Machine-learning estimates, not calculations

With ML-predicted HSE06, we obtain for F substituting for P immediately neighbouring a single Si atom replacing In in zinc-blende InP a reaction energy gain for F_P(0) + Si_In(+1) + 2 e⁻ → F_P–Si_In(-1) of 0.87 eV.

With ML-HSE06, we obtain for Fe at a site normally held by Mo with a single P atom replacing Mo as its nearest neighbour in molybdenite (MoS2) (P63/mmc) a binding energy (Fermi level at the conduction band's bottom) of -0.05 eV.

Calculations on a complex of zinc on the calcium site and zinc replacing a calcium atom in fluorite CaF2 with ML-predicted HSE06 yield a fixed-charge binding energy for Zn_Ca(-2) + Zn_Ca(0) → Zn_Ca–Zn_Ca(-2) of 0.9 eV.

Calculations on the 1NN complex of the P_C substitutional defect with the Ni_i defect in C (Fd-3m) with surrogate HSE06 yield a binding energy of the pair in charge state +1 of 0.06 eV.

Calculations on the Te-on-O substitution directly beside one Li atom in an interstitial position in wurtzite ZnO with ML-predicted HSE06 yield a complex binding energy with E_F at mid-gap of 0.27 eV.

Calculations on the Cl_Sb-Zr_Ga complex in zinc-blende GaSb (F-43m) with ML-HSE06 yield a binding energy for E_F pinned at the conduction band's bottom of 0.84 eV.

Calculations on a complex of the Al_Zr substitutional defect and Ta at a site normally held by Zr at nearest-neighbour separation in monoclinic ZrO2 with ML-HSE06 yield a binding energy for E_F pinned at mid-gap of 0.34 eV.

With ML-HSE06, we obtain for substitutional Br on the O sublattice next to interstitial Cu in monoclinic HfO2 an energy gain upon Br_O(+3) + Cu_i(+2) → Br_O–Cu_i(+5) of -1.06 eV.

Calculations on the nearest-neighbour pair of Pd substituting for C and one B atom in place of a host Si atom in 4H-SiC with ML-predicted HSE06 yield a binding energy associated with B_Si(-1) + Pd_C(+1) → B_Si–Pd_C(0) of 2.11 eV.

With surrogate HSE06, we obtain for the Cl_As-Se_As pair in zinc-blende GaAs an energy lowering upon pairing, Cl_As(0) + Se_As(+1) → Cl_As–Se_As(+1) of 0.31 eV.

With ML-predicted HSE06, we obtain for a pair made of a C interstitial and a vanadium interstitial in rutile germanium dioxide a pair binding energy for C_i^+ + vanadium_i^2+ → (C_i–vanadium_i)^3+ (energy cost of separating the pair) of 0.64 eV.

Calculations on the H_i defect next to a single K interstitial in germanium with ML-predicted HSE06 yield a complex binding energy for total charge +2 of -0.01 eV.

Calculations on the first-neighbour pair formed by an extra Co atom between lattice sites and a vacancy on the Zn sublattice in ZnTe (F-43m) with surrogate HSE06 yield a complex binding energy with E_F at mid-gap of 1.07 eV.

Calculations on the O-on-S substitution next to a single Sn atom replacing Zn in zinc-blende ZnS (F-43m) with ML-HSE06 yield a binding energy of the pair in charge state 0 of 0.87 eV.

Calculations on Mn on Ga's site next to Zr on Ga's site in wurtzite GaN with ML-estimated HSE06 yield a binding energy (positive if they attract) (Fermi level at mid-gap) of 0.61 eV.

With surrogate HSE06, we obtain for a complex of substitutional lutetium on the lanthanum sublattice and substitutional selenium on the oxygen sublattice in hexagonal La2O3 a binding energy, neutral complex from neutral partners of 0.42 eV.

Calculations on the Ba_Zr-In_Zr pair in zircon-type ZrSiO4 with surrogate HSE06 yield a fixed-charge binding energy (q = -2) of 0.02 eV.

Calculations on the nearest-neighbour configuration of Cu at an interstitial site and N at a site normally held by O in bixbyite In2O3 with estimated HSE06 yield a Fermi-level-dependent binding energy at mid-gap of 0.34 eV.

Calculations on the first-neighbour pair formed by Fe at a site normally held by Al and Te occupying one O site in theta-Al2O3 (C2/m) with estimated HSE06 yield a binding energy in the neutral charge state of 0.77 eV.

Calculations on Pd on Si's site next to interstitial vanadium (V, which isn't a vacancy) in diamond cubic Si (Fd-3m) with estimated HSE06 hybrid DFT yield an association energy for neutral defects (positive if bound) of 1.6 eV.

Calculations on substitutional Zr on the Ga sublattice beside W substituting for In in InGaZnO4 (P2/m) (an ordered alloy) with ML-predicted HSE06 yield a binding energy when E_F lies at the conduction band's bottom of -0.14 eV.

With ML-predicted HSE06, we obtain for the Mg_Ga-Cr_i pair in 3C-GaP a defect-pair binding energy for Mg_Ga(-1) + Cr_i(+1) → Mg_Ga–Cr_i(0) of 0.67 eV.

With estimated HSE06, we obtain for a Zr_Si substitution paired with a chromium atom at an interstitial site in α-quartz SiO2 a defect-pair binding energy for Zr_Si(0) + Cr_i(+1) → Zr_Si–Cr_i(+1) of 0.35 eV.

Calculations on In on the Ga site paired with interstitial Ni in β-Ga2O3 with ML-HSE06 yield a complex binding energy, In_Ga(0) + Ni_i(+1) → In_Ga–Ni_i(+1) of 0 eV.

Calculations on the Be_Al substitutional defect paired with Sr substituting for Al at nearest-neighbour distance in wurtzite AlN (P63mc) with ML-HSE06 yield a charge-conserving binding energy for Be_Al(0) + Sr_Al(+1) → Be_Al–Sr_Al(+1) of 1.14 eV.

Calculations on a single O interstitial in the first coordination shell of N at a site normally held by Si in SiGe, ordered as zinc blende (the real alloy is random) with surrogate HSE06 yield a binding energy of the pair in charge state +1 of 0.63 eV.

Calculations on interstitial N with one Sc atom in place of a host Zn atom as its nearest neighbour in zinc-blende ZnSe with surrogate HSE06 yield an energy gain upon Sc_Zn(+1) + N_i(-1) → Sc_Zn–N_i(0) of 0.89 eV.

Calculations on a nearest-neighbor pair of yttrium substituting for magnesium and hafnium in place of one magnesium atom in rock-salt MgO with surrogate HSE06 yield a complex binding energy with E_F at mid-gap of -0.86 eV.

Calculations on the V_B defect and the La-on-B substitution on neighbouring sites in hexagonal BN with ML-HSE06 yield a binding energy of the complex formed via La_B(0) + v_B(-1) → La_B–v_B(-1) of 3.22 eV.

Calculations on the first-neighbour pair formed by an extra O atom between lattice sites and As occupying one Y site in bixbyite Y2O3 with surrogate HSE06 yield a E_B (neutral) of 2.87 eV.

Calculations on Sr in place of one Al atom beside Be in place of one La atom in rhombohedral LaAlO3 with ML-predicted HSE06 yield an energy released by the reaction Be_La(-1) + Sr_Al(-1) → Be_La–Sr_Al(-2) of 0.81 eV.

With ML-predicted HSE06, we obtain for a pair made of an interstitial vanadium atom and silicon-site niobium in Si$_{2}$N$_{2}$O (disilicon dinitride oxide) (Cmc2$_{1}$) a complex binding energy (energy released on pairing) for E$_{F}$ at the CBM of 0.25 eV.